# Surrogate-model predictions for materials that may not exist (not first-principles results)

Calculations on Mg2InTaO6 (#146) with ML-r2SCAN yield a hole mass of 3.5 m0. Calculations on the CaAsO2Br(11-2) surface (#11) (from the bulk band edges) with ML-HSE06 yield an ionisation energy of 6.59 eV. With ML-r²SCAN with HSE06 band edges, we obtain for interstitial F in beta-YF3-type lutetium fluoride (optimal growth conditions for forming the defect) (remark: further charges may be stable) a ΔHf (EF = E_VBM + Eg/2) of 0.46 eV. With ML-HSE06, we obtain for Tb5Br8 (C2/m) (remark: 4f levels left out) an estimated bandgap energy of 0.66 eV. Calculations on a Fm-3m AcH2(110) contact to I-42d AgAlSe2(103) with ML-r²SCAN+rVV10 with HSE06 band edges (remark: this method failed a lab check) yield an n-type SBH of 0.33 eV. Calculations on Al0.82Y0.18O0.86N0.42 glass with ML-r²SCAN+rVV10 (remark: a learned potential made the glass) yield a density of 3.55 g/cm^3. Calculations on Se55As41Si4 glass with an ML model of a learned potential yield a density of 4.10 g/cm^3. Calculations on Zr on Ti's site in Ti3Sn7O20 (Cmmm) (in the growth that favours it most) with ML-r²SCAN with HSE06 band edges (remark: further charges may be stable) yield a ΔHf (EF = E_VBM + Eg/2) of 0.17 eV.